# Approximate values from a learned model (not calculations)

We ran ML-r²SCAN on Ni3Pt on amorphous ZrO2 with 4.5 O/nm² between them (remark: a learned potential made the glass; this method failed a lab check) and found that its effective work function is 5.25 eV.
When the alumina–crystalline Sc3Zr interface, with 4.5 interfacial O atoms per nm² is calculated with ML-r²SCAN (remark: a learned potential made the glass; this method failed a lab check), the effective work function is 3.28 eV.
We ran ML-r²SCAN on crystalline HfTiC2 on amorphous ZrO2 (remark: a learned potential made the glass; this method failed a lab check) and found that its effective work function is 4.59 eV.
We ran ML-r²SCAN on the silica–CuNi interface (remark: a learned potential made the glass; this method failed a lab check) and found that its effective work function is 4.23 eV.
We ran ML-r²SCAN on the alumina–crystalline IrTaN2 interface, with 4.5 interfacial O atoms per nm² (remark: a learned potential made the glass; this method failed a lab check) and found that its effective work function is 5.13 eV.
We ran ML-r²SCAN on largely disordered PtY on amorphous SiO2 (remark: a learned potential made the glass; this method failed a lab check) and found that its effective work function is 3.20 eV.
When the zirconia–tin interface, with 2 interfacial O atoms per nm² is calculated with ML-r²SCAN (remark: a learned potential made the glass; this method failed a lab check), the effective work function is 4.41 eV.
When crystalline Ti3HfN4 on amorphous HfO2 is calculated with ML-r²SCAN (remark: a learned potential made the glass; this method failed a lab check), the effective work function is 3.61 eV.
When TiSi3 on amorphous SiO2 is calculated with ML-r²SCAN (remark: a learned potential made the glass; this method failed a lab check), the effective work function is 4.26 eV.
When largely disordered Tl on amorphous Al2O3 is calculated with ML-r²SCAN (remark: a learned potential made the glass; this method failed a lab check), the effective work function is 3.75 eV.
We ran ML-r²SCAN on the zirconia–lutetium interface (remark: a learned potential made the glass; this method failed a lab check) and found that its effective work function is 3.60 eV.
When crystalline WZr on amorphous ZrO2 is calculated with ML-r²SCAN (remark: a learned potential made the glass; this method failed a lab check), the effective work function is 3.65 eV.
We ran ML-r²SCAN on the hafnium oxide–crystalline Re3Ir interface (remark: a learned potential made the glass; this method failed a lab check) and found that its effective work function is 4.46 eV.
When the hafnium oxide–crystalline Zr3Ta interface is calculated with ML-r²SCAN (remark: a learned potential made the glass; this method failed a lab check), the effective work function is 3.60 eV.
We ran ML-r²SCAN on largely disordered HfY on amorphous HfO2 (remark: a learned potential made the glass; this method failed a lab check) and found that its effective work function is 3.38 eV.
We ran ML-r²SCAN on Sc3In on amorphous SiO2 (remark: a learned potential made the glass; this method failed a lab check) and found that its effective work function is 3.50 eV.